| compound | symmetry | system | theory | remark | result |
|---|---|---|---|---|---|
| Ti2Si2Ge2Ru2O15 | P-31m | - | ML-DFT (r2SCAN) | - | hole mass 4.9 m_e |
| MgCdTe2 | R3m | - | ML-DFT (r2SCAN) | - | formation energy from the elements -0.80 eV atom⁻¹ |
| Ca2MgO3 | P-3m1 | Li on Mg's site | ML-DD-RSH-CAM | further charges may be stable | trap level E_t − E_v (+1/0) 1.22 eV |
| LaSi on top of amorphous HfSiO4 | - | - | ML-DFT (r2SCAN) | a learned potential made the glass | work of separation W_sep without relaxation 2.11 J/m2 |
| In0.375Al0.625N/Al0.25Ga0.75N on GaN(0001) | - | - | ML-HSE06 with spin–orbit coupling | this method failed a lab check | conduction band discontinuity ΔE_c (positive if higher in Al0.25Ga0.75N) 0.70 eV |
| Rb3CaCd2F9 | P-3m1 | - | ML-DFT (r2SCAN) | - | effective mass of electrons 0.53 m_e |
| Mg15V2O18 | C2/m | - | ML-r2SCAN+U | - | B_0 165 GPa |
| zinc metal (01-15) surface | R-3m | - | ML-r2SCAN+rVV10 | - | surface energy per unit area 0.87 J/m2 |
| K3Y2ScB18Se3S6 | C2/m | S_Sc center, growth conditions most conducive to defect formation | ML-r2SCAN with HSE06 band edges | further charges may be stable | defect formation energy with E_F halfway between the VBM and CBM 2.67 eV |
| AlN(000-1) covered by Mo3Ge | - | - | ML-r2SCAN with HSE06 band edges | this method failed a lab check | electron injection barrier 2.61 eV |
| Ca2YNpN4 | P2/m | - | ML-DFT (r2SCAN) | - | effective mass of electrons 1.10 m_e |
| AlSb(001) covered by BePd | - | - | ML-DFT (r2SCAN) | - | interfacial energy 0.42 J/m2 |
| a-GeScOx (Ge:Sc = 88:12) | - | - | an ML model of a learned potential | - | density 3.27 g/cm³ |
| amorphous Sb33Ag7Se25Te35 | - | - | ML-r2SCAN+rVV10 | a learned potential made the glass | ΔE_form -0.06 eV atom⁻¹ |
| Mo3Au on top of amorphous SiO2 | - | - | ML-DFT (r2SCAN) | a learned potential made the glass; this method failed a lab check | effective work function (EWF) 4.26 eV |
| Mn3Nb2Rh | Cmmm | - | ML-DFT (r2SCAN) | - | B_0 137 GPa |